amorphous Ge26As19S55; ML-r2SCAN+D3 (remark: a learned potential made the glass); E_form -0.17 eV/atom
amorphous 58SiO2–36SrO–6MgO (mol%); ML-DFT-r2SCAN (remark: a learned potential made the glass); E_form -3.10 eV/atom
amorphous As19Ge9S51Se21; ML-r2SCAN+D3 (remark: a learned potential made the glass); E_form -0.08 eV/atom
amorphous Sb oxynitride with 17% N; ML-DFT-r2SCAN (remark: a learned potential made the glass); E_form -1.44 eV/atom
amorphous Sb7As24Si12S44Ge13; ML-r2SCAN+D3 (remark: a learned potential made the glass); E_form -0.25 eV/atom
amorphous 46.8SrO–15.8Y2O3–26.6SiO2–10.8La2O3 (mol%); ML-DFT-r2SCAN (remark: a learned potential made the glass); E_form -3.37 eV/atom
amorphous As24La14Te37Ga25; ML-r2SCAN+D3 (remark: a learned potential made the glass); E_form -0.49 eV/atom
amorphous Ga11Si12Se69Te8; ML-r2SCAN+D3 (remark: a learned potential made the glass); E_form -0.25 eV/atom
amorphous Si0.64Mg0.36O1.52N0.08; ML-DFT-r2SCAN (remark: a learned potential made the glass); E_form -2.80 eV/atom
amorphous Al0.72Si0.28O1.055N0.39; ML-DFT-r2SCAN (remark: a learned potential made the glass); E_form -2.50 eV/atom
amorphous 76SiO2–19MgO–5TiO2 (mol%); ML-DFT-r2SCAN (remark: a learned potential made the glass); E_form -2.91 eV/atom
amorphous Al83Ta17 oxide; ML-DFT-r2SCAN (remark: a learned potential made the glass); E_form -3.08 eV/atom